Surrogate-model predictions

| Crystal | Space group | Case | Theory | Result |
|---|---|---|---|---|
| bixbyite indium(III) oxide | - | Li-Ti pair (Li_In–Ti_In) | ML-HSE | binding energy of the complex (energy cost of separating the pair) for Li_In⁻ + Ti_In⁺ -> (Li_In–Ti_In)⁰ 0.69 eV |
| zinc-blende gallium phosphide | - | F-Te pair (F_P–Te_P) | estimated HSE | binding energy of the complex (energy cost of separating the pair) for neutral pair from neutral constituents 1.21 eV |
| diamond cubic Si | Fd-3m | interstitial Be next to interstitial Na | estimated HSE | binding energy of the complex (energy cost of separating the pair) for p-type limit, EF = Ev -0.69 eV |
| 2H-MoS2 | P63/mmc | P on S's site next to Se on S's site | surrogate HSE | binding energy of the complex (energy cost of separating the pair) for EF = Ev + Eg/2 -0.04 eV |